Estimates, from a fitted model

# ML-estimated thermal conductivity [W/m·K]; ML-estimated formation enthalpy [eV/atom]; ML-estimated Debye θ [kelvin]
Be0.03Zn0.97Se 9, -0.86, 280
CuCeTe2 1.3, -1.13, 200
K2Se4S 0.69, -0.70, 170
Sr0.6Ca0.4F2 4.0, -4.23, 410
BiSBr0.84Cl0.16 0.72, -0.59, 150
CdLiSb 3.1, -0.44, 240
GaAs0.68Bi0.32 6.2, -0.27, 270
Li5GeAs3 [P2_1/c] 3.4, -0.63, 360
AsS0.95O0.05 [C2/c] 1.4, -0.19, 170
PbH [Fm-3m] 21, 0.23, 120
HgSc2Se4 1.3, -1.41, 200
Ba0.13Eu0.87TiO3 2.9, -3.48, 520
ZnSn0.9Si0.1As2 4.0, -0.24, 290
Ag4GeH4Br2O5 0.65, -0.86, 200
Eu0.85Sr0.15O 2.0, -3.16, 340
Eu1.6Y0.4O3 [I2_13] 3.8, -3.55, 370